Estimated by a model fitted to DFT

We ran surrogate HSE06 on substitutional I on the N site in the first coordination shell of a vacancy on the N sublattice in w-AlN and found that its binding energy (attraction positive) for I_N(+2) + v_N(0) → I_N–v_N(+2) is 1.16 eV.
When an antimony atom occupying an indium site paired with tungsten replacing an indium atom in crystalline InGaZnO4, with Ga and Zn ordered in rows is calculated with ML-estimated HSE06, the energy released by the reaction Sb_In(+2) + W_In(+2) → Sb_In–W_In(+4) is -1.09 eV.
When interstitial Ni beside interstitial Cl in C (space group Fd-3m) is calculated with ML-HSE06, the binding energy (positive if they attract) (Cl_i(0) + Ni_i(0) → Cl_i–Ni_i(0)) is 1.85 eV.
When arsenic replacing a strontium atom next to indium replacing a strontium atom in tetragonal SrTiO3 is calculated with ML-HSE06, the reaction energy gain for As_Sr(-1) + In_Sr(+1) → As_Sr–In_Sr(0) is 0.23 eV.
We ran surrogate HSE06 on Be on Si's site next to Sr on Si's site in α-quartz SiO2 and found that its binding energy (positive if they attract) (Be_Si(0) + Sr_Si(+2) → Be_Si–Sr_Si(+2)) is 3.26 eV.
When the H_i defect with substitutional C on the O site as its nearest neighbour in anatase (TiO2) is calculated with surrogate HSE06, the complex binding energy with E_F at mid-gap is -0.22 eV.
We ran ML-HSE06 on the nearest-neighbour configuration of an interstitial Cu atom and Sc at a site normally held by Zn in wurtzite ZnO and found that its binding energy with pair and constituents neutral is -0.41 eV.
We ran ML-predicted HSE06 on F on the P sublattice immediately neighbouring Ge substituting for Ga in zinc-blende GaP (space group F-43m) and found that its complex binding energy, F_P(-2) + Ge_Ga(+1) → F_P–Ge_Ga(-1) is 1.64 eV.
We ran ML-predicted HSE06 on a single Y atom replacing Ga immediately neighbouring In occupying one Ga site in wurtzite GaN and found that its fixed-charge binding energy for In_Ga(0) + Y_Ga(0) → In_Ga–Y_Ga(0) is -0.05 eV.
When a single Mn atom replacing Hf adjacent to Al occupying one Hf site in monoclinic HfO2 is calculated with ML-estimated HSE06, the binding energy for Al_Hf(-1) + Mn_Hf(-1) → Al_Hf–Mn_Hf(-2) is 0.1 eV.
We ran ML-predicted HSE06 on C on Se's site next to interstitial O in zinc-blende ZnSe and found that its complex binding energy, C_Se(-1) + O_i(0) → C_Se–O_i(-1) is 0.94 eV.
When a F atom occupying a S site paired with substitutional Ga on the Mo sublattice in bulk 2H-MoS2 is calculated with surrogate HSE06, the binding energy (positive if they attract) (F_S(0) + Ga_Mo(-2) → F_S–Ga_Mo(-2)) is 1.6 eV.
When an extra Li atom between lattice sites in the first coordination shell of W substituting for Si in 4H-SiC is calculated with ML-estimated HSE06, the pair binding energy (W_Si(+2) + Li_i(+1) → W_Si–Li_i(+3)) is -0.61 eV.
When the 1NN complex of an extra Li atom between lattice sites with a single Ni interstitial in α-Al2O3 is calculated with ML-predicted HSE06, the charge-neutral pair binding energy is 1.29 eV.
We ran ML-predicted HSE06 on the Be_Ge-Te_O pair in rutile GeO2 and found that its charge-neutral pair binding energy is 3.53 eV.
When fluorine replacing an oxygen atom next to magnesium at a lanthanum site in hexagonal La2O3 is calculated with ML-estimated HSE06, the binding energy at E_F = the conduction band's bottom is 0.26 eV.
When the N_O-Sr_Sn pair in rutile SnO2 (space group P42/mnm) is calculated with ML-estimated HSE06, the binding energy for E_F pinned at the conduction band's bottom is -0.48 eV.
We ran estimated HSE06 on an extra F atom between lattice sites in the first coordination shell of one Na atom in an interstitial position in bixbyite In2O3 (space group Ia-3) and found that its complex binding energy, F_i(-1) + Na_i(+1) → F_i–Na_i(0) is 0.67 eV.
We ran ML-estimated HSE06 on interstitial Cu next to interstitial Ni in sinoite (Si2N2O) and found that its binding energy (attraction positive) for Cu_i(-1) + Ni_i(0) → Cu_i–Ni_i(-1) is 0.89 eV.
We ran ML-estimated HSE06 on Fe on the Ga site next to K in place of one Ga atom in β-Ga2O3 and found that its binding energy for Fe_Ga(0) + K_Ga(+1) → Fe_Ga–K_Ga(+1) is 0.56 eV.
When the Si_Cu-V_O pair in cuprite Cu2O is calculated with estimated HSE06, the charge-neutral pair binding energy is 0.12 eV.
We ran ML-estimated HSE06 on Bi occupying one Si site directly beside Be at a site normally held by Si in silicon and found that its fixed-charge binding energy for Be_Si(-2) + Bi_Si(+1) → Be_Si–Bi_Si(-1) is 1.23 eV.
We ran ML-predicted HSE06 on the 1NN complex of a single Cl atom replacing N with a single Co interstitial in h-BN and found that its binding energy in the neutral charge state is 2.04 eV.
When a complex of substitutional Hf on the Ga sublattice and a Si atom occupying a Ga site in zinc-blende GaAs (space group F-43m) is calculated with ML-predicted HSE06, the pair binding energy for a Fermi level at mid-gap is -0.27 eV.
When a nearest-neighbor pair of a missing O atom and Mg substituting for Hf in HfSiO4 (space group I41/amd) is calculated with ML-estimated HSE06, the binding energy (positive if they attract) (Mg_Hf(-2) + v_O(+2) → Mg_Hf–v_O(0)) is 2.07 eV.
When Ca on Zn's site next to Ti on Zn's site in zinc-blende ZnS (space group F-43m) is calculated with ML-estimated HSE06, the binding energy of the complex formed via Ca_Zn(0) + Ti_Zn(+1) → Ca_Zn–Ti_Zn(+1) is 0.14 eV.
We ran surrogate HSE06 on Ge at a site normally held by Zn adjacent to Y occupying one Zn site in cubic ZnTe and found that its energy lowering upon pairing, Ge_Zn(0) + Y_Zn(+1) → Ge_Zn–Y_Zn(+1) is 0.24 eV.
We ran ML-predicted HSE06 on Sc at a site normally held by Si and Al substituting for Si side by side in β-Si3N4 and found that its binding energy (attraction positive) for Al_Si(0) + Sc_Si(-1) → Al_Si–Sc_Si(-1) is 0.23 eV.
We ran surrogate HSE06 on the Al_W-B_W pair in bulk 2H-WS2 and found that its fixed-charge binding energy for Al_W(-1) + B_W(0) → Al_W–B_W(-1) is 0.6 eV.
We ran surrogate HSE06 on substitutional Ga on the Hf site adjacent to Ti on the Zr sublattice in HfZrO4 (space group Pc) (an ordered alloy) and found that its binding energy for Ga_Hf(0) + Ti_Zr(0) → Ga_Hf–Ti_Zr(0) is 0.22 eV.
When the Ba_Mg-Sn_Mg complex in rock-salt MgO is calculated with surrogate HSE06, the binding energy associated with Ba_Mg(0) + Sn_Mg(-1) → Ba_Mg–Sn_Mg(-1) is 0.23 eV.
We ran ML-HSE06 on a nearest-neighbor pair of oxygen at a selenium site and lanthanum in place of one tungsten atom in 2H-WSe2 and found that its binding energy at E_F = the conduction band's bottom is 0.86 eV.